These calculated values have been blurred a little, so none is exact

{"formula": "bixbyite In2O3", "sg": "Ia-3", "case": "F on O's site next to a vacancy of In", "xc": "approximate hybrid DFT (HSE06)", "remark": "the host may rearrange around F_O–v_In(+1)", "(+/2-) thermodynamic transition level below the conduction band edge [eV]": 0.78}
{"formula": "quartz (silicon(IV) oxide)", "sg": "P3₂21, no. 154", "case": "B_Si-C_O complex", "xc": "approximate hybrid DFT (HSE06)", "remark": "B_Si–C_O(-3) has rearranged away from the named sites; B_Si–C_O(-3) may not be converged", "(2-/3-) thermodynamic transition level below the conduction band edge [eV]": 1.89}